Learned estimates of DFT results for possibly hypothetical materials (not first-principles results):

We ran ML-r2SCAN with HSE06 band edges on a Zr substitutional on La (Zr_La) in La4Si2O7Se3 [I4_1/amd] (optimal growth conditions for forming the defect) (remark: further charges may be stable) and found that its E_form (E_F at midgap) is 1.64 eV.
We ran ML-r2SCAN+rVV10 on amorphous Zn0.75W0.21Ge0.04O1.46 (remark: a learned potential made the glass) and found that its elastic modulus is 70 GPa.
We ran ML-r²SCAN on amorphous ZrO2 covered by crystalline MoZr (remark: a learned potential made the glass; this method failed a lab check) and found that its WF_eff is 3.62 eV.
We ran ML-r2SCAN with HSE06 band edges on a LaPt5/CdTe(001) Schottky junction (remark: this method failed a lab check) and found that its Schottky barrier Φ_n is 0.35 eV.
When the O self-interstitial (O_i) in Bi2Si2O7 [C2/m] (optimal growth conditions for forming the defect) is calculated with ML-r2SCAN with HSE06 band edges (remark: further charges may be stable), the E_form (E_F at midgap) is 0.96 eV.
We ran ML-r²SCAN on a-SiO2/InO_x/a-HfO2 (10.9×10¹⁴ In atoms/cm² in the interlayer) (remark: a learned potential made the glass; this method failed a lab check; the HfO2 is largely crystalline) and found that its ΔV_th is -0.168 V.
When PtCo26S27 [F-43m] is calculated with ML-r²SCAN, the G is 48.5 GPa.
When the β-Al1.5In0.25Ga0.25O3/β-Al0.75In0.5Ga0.75O3 interface (substrate: β-AlGaO3(−201)) is calculated with an ML model of a dielectric-dependent hybrid with spin–orbit coupling (remark: this method failed a lab check), the conduction-band offset (second layer minus the first layer) is -0.88 eV.
When the Cd0.5625Mg0.4375S0.875Te0.125/InxGa1−xSb (x = 0.3125) interface (substrate: InAs(001)) is calculated with ML-HSE06 with spin–orbit coupling (remark: this method failed a lab check), the valence-band offset (first layer minus the second layer) is -1.81 eV.
When a Li substitutional on Sr (Li_Sr) in SrBi6O4(PO4)4 [P-1] (optimal growth conditions for forming the defect) is calculated with ML-r2SCAN with HSE06 band edges (remark: further charges may be stable), the E_form (E_F at midgap) is -0.18 eV.
When P42/n Ag4SiO4(111) on Fd-3m La2Hf2O7(110) is calculated with ML-r2SCAN+rVV10 (remark: this method failed a lab check), the work per unit area to separate the interface into two free surfaces is 1.03 J m-2.
We ran ML-r2SCAN+rVV10 on Cu2WTe4 [P-42m] and found that its E_f is -0.07 eV/atom.
We ran ML-r²SCAN on the (110) surface of Ag2GaAlTe4 [Pmn21] and found that its E_surf is 0.20 J m-2.
When a cubic BaTe(100)/monoclinic Ba2Bi2O5(100) junction is calculated with ML-r2SCAN+rVV10 with HSE06 band edges, the valence-band offset (film minus the substrate) is 1.20 eV.
When the (110) face of CdSiAs2 [I-42d] is calculated with an ML model of the study of adsorption in HSE06+D4 (starting from r2SCAN's structures), the H adsorption energy (HSE06+D4) is 0.00 eV.
We ran ML-r2SCAN+U on CoSO3·2H2O [P21/c] and found that its G is 22.9 GPa.